{"formula": "La2Ni4CuAs3", "sg": "P-4m2", "xc": "ML-r²SCAN", "C44 [GPa]": 65.4}
{"formula": "NbIn2Cu9O7", "sg": "C2/m", "xc": "ML-r²SCAN", "C44 [GPa]": 20.5}
{"formula": "TmTa5B12", "sg": "Immm", "xc": "ML-r²SCAN", "C44 [GPa]": 231.0}
{"formula": "Ba8NiSn12Pd7", "sg": "C2/m", "xc": "ML-r²SCAN", "C44 [GPa]": 23.7}
{"formula": "BiSb11", "sg": "P3m1", "xc": "ML-r2SCAN+rVV10", "C44 [GPa]": 32.0}
{"formula": "La3Ni4Pd2", "sg": "C2/m", "xc": "ML-r²SCAN", "C44 [GPa]": 24.3}
{"formula": "Sc16Ga9CoNi3Au3", "sg": "P4/mmm", "xc": "ML-r²SCAN", "C44 [GPa]": 66.1}
{"formula": "Sr2Mn3", "sg": "P-3m1", "xc": "ML-r2SCAN+rVV10", "C44 [GPa]": 12.8}